A fitted model's guesses for known or invented materials

ML-r2SCAN meta-GGA run on SrInGaO4 (Cmcm) finished: r²SCAN bandgap excluding SOC = 2.22 eV
ML-r2SCAN meta-GGA run on YAl15O24 (Pm) finished: r²SCAN bandgap excluding SOC = 5.09 eV
ML-r2SCAN meta-GGA run on Na3VO3S (R3c) finished: r²SCAN bandgap excluding SOC = 3.46 eV
ML-r2SCAN meta-GGA run on FrCsTiBr4F2 (P-1) finished: r²SCAN bandgap excluding SOC = 2.08 eV